{"formula": "Pt(111)/CoSi(110) (FeSi structure)", "xc": "ML-r²SCAN+rVV10", "remark": "this method failed a lab check", "W_sep [J/m2]": 3.94}
{"formula": "monoclinic Pt2SnS6", "sg": "C2/m, no. 12", "case": "substitutional Mn on the Sn site", "xc": "ML-r²SCAN+rVV10 with HSE06 band edges", "remark": "further charges may be stable", "(+/0) thermodynamic transition level above the valence band edge [eV]": 0.09}
{"formula": "Cs2Mo3O10", "sg": "C2/c", "xc": "ML-r²SCANh", "remark": "without LO-TO splitting", "highest Γ-point phonon frequency [cm⁻¹]": 994}
{"formula": "triclinic SrSc2(SeO3)4", "sg": "P-1, no. 2", "case": "substitutional Fe on the Sr site, at the chemical potential limit most favorable to the defect", "xc": "ML-r²SCAN with HSE06 band edges", "remark": "further charges may be stable", "defect formation enthalpy with the Fermi energy at midgap [eV]": 1.69}
{"formula": "YAg2Zn2(SbO4)3", "sg": "I41/acd", "case": "temperature: 300", "xc": "ML-r²SCAN", "Tr(κL)/3 of the isotopically pure material at room temperature (BTE, r2SCAN functional) [W/m·K]": 1.92}
{"formula": "monoclinic GdTiO3", "sg": "P21, no. 4", "xc": "ML-r²SCAN+U", "heat of formation [eV atom⁻¹]": -3.51}
{"formula": "NaHSO4", "sg": "P21/c", "case": "(010) surface, from the bulk band edges", "xc": "ML-HSE", "E_vac − E_VBM [eV]": 8.76}
{"formula": "K3Zn4Sb2P9Ir5", "sg": "P63/mmc", "xc": "ML-HSE", "predicted Eg [eV]": 0.00}
{"formula": "Se5Bi4", "sg": "C2/m", "case": "(201) surface", "xc": "ML-r²SCAN+rVV10", "surface energy σ [J/m2]": 0.30}
{"formula": "Ca3Bi2Te6", "sg": "R-3m", "xc": "ML-r²SCAN+rVV10", "heat of formation [eV atom⁻¹]": -1.13}
{"formula": "triclinic LaCo2AlO5", "sg": "P-1, no. 2", "case": "(001) surface, from the bulk band edges", "xc": "ML-HSE", "E_vac − E_VBM [eV]": 5.73}
{"formula": "Pbca PdSe2(001) on P42/mnm SnO2(100)", "xc": "ML-r²SCAN+rVV10", "remark": "this method failed a lab check", "W_sep [J/m2]": 0.39}